Estimates for ideal, clean interfaces

Calculations on R-3m MoB2(10-14) on a P63/mmc Co(10-11) substrate with ML-estimated r2SCAN+rVV10 yield a work of separation of 4.45 J/m². Calculations on Pm-3m Pd3Sn(100) on Pm-3m CsPbCl3(100) with ML-estimated r2SCAN+rVV10 (remark: this method failed a lab check: work of separation) yield a work of separation of 0.96 J/m². Calculations on Cmmm Ta5B6(010) on P63mc ZnO(10-10) with ML-estimated r2SCAN+rVV10 (remark: this method failed a lab check: work of separation) yield a work of separation of 2.05 J/m². With ML-estimated r2SCAN+rVV10, we obtain for Fm-3m CaSe(100) on an I4/mmm Rb2HgO2(001) substrate a work of separation of 0.45 J/m². With ML-estimated r2SCAN+rVV10, we obtain for I4/mmm TiGa3(101) on a P42/mnm ZnF2(100) substrate (remark: this method failed a lab check: work of separation) a work of separation of 1.27 J/m². Calculations on I4/mmm TaNi2(001) on I4/mmm WSi2(110) with ML-estimated r2SCAN+rVV10 yield a work of separation of 4.65 J/m². With ML-estimated r2SCAN+rVV10, we obtain for I-42d SiO2(001) on a Pm-3m Ca3SnO(100) substrate a work of separation of 2.04 J/m². With ML-estimated r2SCAN+rVV10, we obtain for Im-3m Li(100) on I-42d CdSiAs2(110) (remark: this method failed a lab check: work of separation) a work of separation of 1.71 J/m². Calculations on Pb(111) on RuO2(100) (rutile type) with ML-estimated r2SCAN+rVV10 (remark: this method has passed no lab check, and failed one on pairs that react) yield a work of separation of 1.09 J/m². Calculations on R-3c Ni3C(10-14) on a Fm-3m KBr(100) substrate with ML-estimated r2SCAN+rVV10 (remark: this method failed a lab check: work of separation) yield a work of separation of 0.76 J/m². Calculations on I-42d AgAlSe2(110) on a C2/c CaAl4O7(100) substrate with ML-estimated r2SCAN+rVV10 yield a work of separation of 1.02 J/m². With ML-estimated r2SCAN+rVV10, we obtain for I4/mcm Ir3Si(110) on a Fm-3m CaF2(110) substrate (remark: this method failed a lab check: work of separation) a work of separation of 0.71 J/m². Calculations on Fm-3m Ag(100) on a P63/mmc CrSb(10-10) substrate with ML-estimated r2SCAN+rVV10 yield a work of separation of 1.45 J/m². With ML-estimated r2SCAN+rVV10, we obtain for P6/mmm NdGa2(0001) on R-3 ZnTiO3(0001) (remark: this method failed a lab check: work of separation) a work of separation of 2.15 J/m². Calculations on R-3 MgPSe3(0001) on a F-43m BP(111)A substrate with ML-estimated r2SCAN+rVV10 yield a work of separation of 0.97 J/m². With ML-estimated r2SCAN+rVV10, we obtain for P42/m PdS(001) on an I4/mmm Ca4Sb2O(001) substrate a work of separation of 1.65 J/m². Calculations on Pm-3n Nb3Pt(111) on a Fm-3m Th(111) substrate with ML-estimated r2SCAN+rVV10 yield a work of separation of 3.52 J/m². With ML-estimated r2SCAN+rVV10, we obtain for Pm-3m VRh3(111) on a P63/mmc BaAgP(0001) substrate (remark: this method failed a lab check: work of separation) a work of separation of 1.03 J/m². Calculations on Im-3m Mo(100) on a Fm-3m YSe(100) substrate with ML-estimated r2SCAN+rVV10 yield a work of separation of 2.13 J/m². With ML-estimated r2SCAN+rVV10, we obtain for P-3m1 Er2O2Se(0001) on P-3m1 HfS2(0001) a work of separation of 0.48 J/m². With ML-estimated r2SCAN+rVV10, we obtain for P4/mmm FePt(100) on P63/mmc LaSeF(10-12) (remark: this method failed a lab check: work of separation) a work of separation of 1.75 J/m². Calculations on Fm-3m Pd(111) on Fm-3m GeTe(111) with ML-estimated r2SCAN+rVV10 (remark: this method failed a lab check: work of separation) yield a work of separation of 2.12 J/m². With ML-estimated r2SCAN+rVV10, we obtain for Im-3m Li(110) on a Pm-3n Nb3Au(111) substrate a work of separation of 2.23 J/m². With ML-estimated r2SCAN+rVV10, we obtain for P4/mmm CuAu(001) on P-421c Pd4Se(100) a work of separation of 3.89 J/m².